All results below come from a machine-learned surrogate that estimates what the named method would give; none is a calculation or measurement. Some random noise has been added.

For the defect binding energy (pair and separate parts all uncharged, positive means bound) for a single Be atom replacing Si with a substitutional Pd atom as its nearest neighbour in silicon, the ML-HSE06 value is 1.02 eV.
Turning to the 1NN complex of one Zn atom in an interstitial position with an extra Au atom between lattice sites in SiC (F-43m), the ML-HSE06 neutral binding energy (referenced to the two isolated neutral defects, positive if pairing is favoured) amounts to about 2.4 eV.
The ML-HSE06 prediction for the neutral-pair binding energy (positive when the pair is more stable than its separate neutral parts) of 4H-SiC with interstitial Zr sitting right next to vanadium at an interstitial site is 2.57 eV.
The ML-r2SCAN+rVV10 interfacial work of separation for Sn(100) on WSi2(001) (molybdenum disilicide structure) with N at a coverage of 0.50 ML trapped beneath the film (remark: this method has passed no lab check, and failed one on pairs that react) is 1.5 J/m².
Here the neutral-state binding energy for SiGe containing the Au-on-Ge substitution and a single Cu interstitial as nearest neighbours is given by ML-HSE06 as 1.7 eV.
For NiAl(110) deposited over 9.1e14 O atoms per square centimetre on YOF(0001) (rhombohedral oxyfluoride structure) (remark: this method failed a lab check: a work of adhesion's change between two substrates), the ML-r2SCAN+rVV10 relaxed interfacial work of separation is about 0.9 J/m2.
Note on La occupying one Mo site and the S vacancy in adjacent positions in the monolayer MoS2 lattice: binding energy (drop in energy from two distant neutral defects to one neutral pair) with ML-HSE06 is 2.7 eV.
